Compound & Method & Remark & Schottky barrier height for electrons [eV] \\
\hline
cadmium (0001)/single-layer tin selenide contact & ML-r2SCAN+rVV10 with HSE06 band edges & this method failed a lab check & 0.56 \\
PtTe/single-layer arsenene contact & ML-r2SCAN+rVV10 with HSE06 band edges & this method failed a lab check & 1.10 \\
monolayer Bi2Se3 on Tl(10-10) & ML-r2SCAN+rVV10 with HSE06 band edges & this method failed a lab check & -0.88 \\
monolayer GaSe on TiN(100) & ML-r2SCAN+rVV10 with HSE06 band edges & this method failed a lab check & 0.26 \\
ruthenium (0001)/single-layer tin monosulfide contact & ML-r2SCAN+rVV10 with HSE06 band edges & this method failed a lab check & 0.82 \\
copper (111)/single-layer WSSe (S side down) contact & ML-r2SCAN+rVV10 with HSE06 band edges & this method failed a lab check & 0.43 \\
vanadium disulfide/single-layer tin monoxide contact & ML-r2SCAN+rVV10 with HSE06 band edges & this method failed a lab check & 2.99 \\
purple plague (111)/single-layer α-In2Se3 (tetrahedral indium down) contact & ML-r2SCAN+rVV10 with HSE06 band edges & this method failed a lab check & 0.15 \\